A fitted model's guesses for real and hypothetical materials:

Calculations on amorphous Sb15Ga8S55Se22 with an ML model of a learned potential yield a density (d) of 3.61 g/cm^3. With ML-r2SCAN+rVV10, we obtain for a-Te0.83Ag0.13Ge0.04 (remark: a learned potential made the glass) an E of 25.6 GPa. Calculations on a-SiNH (atomic ratio Si:N:H = 88:9:3, density 2.191 g/cm³) with ML-r2SCAN+rVV10 (remark: a learned potential made the glass) yield an energy of formation of 0.13 eV/atom. Calculations on ZrTa4InSb5Ir6 in P1, no. 1 with ML-DFT (r2SCAN) yield a hole effective mass of 1.05 m_0. With ML-r2SCAN+rVV10, we obtain for C22H32Na2O16 in P-1 a bulk elastic modulus of 19.8 GPa. Calculations on amorphous Fe0.44Co0.31Ta0.15B0.1 alloy with ML-DFT (r2SCAN) (remark: a learned potential made the glass; the modulus is about 15% above a fully relaxed glass's) yield an E of 163 GPa. With ML-DFT (r2SCAN), we obtain for a dilute Sn solute in A15 W an enthalpy of dissolution of the solute from its elemental form of 1.64 eV. With an ML model of a learned potential, we obtain for amorphous Sb95Mg5 oxynitride with 36% N a density (d) of 5.05 g/cm^3. With ML-r2SCAN with HSE06's shift, we obtain for amorphous Te48B18Pb18La16 oxide (remark: a learned potential made the glass; this method failed a lab check) an estimated band gap energy by the Tauc method of 3.72 eV. With ML-r2SCAN+rVV10, we obtain for orthorhombic YGe(001)/orthorhombic OsP2(101) (remark: this method failed a lab check) a W_sep of 2.49 J/m². With ML-HSE06 + SOC, we obtain for the junction between Zn0.5625Cd0.4375S0.75Te0.25 and GeSn (6.25% Sn) grown on Cd0.625Mg0.375S(001) (remark: this method failed a lab check) a conduction-band edge of Ge0.9375Sn0.0625 above that of Zn0.5625Cd0.4375S0.75Te0.25 of -0.10 eV. Calculations on a Li vacancy defect (Vac_Li) in Li2PbSiSe3S in Cm, no. 8 with ML-r2SCAN+rVV10 with HSE06 band edges (remark: further charges may be stable) yield an acceptor ionization energy (-/0) of 0.22 eV.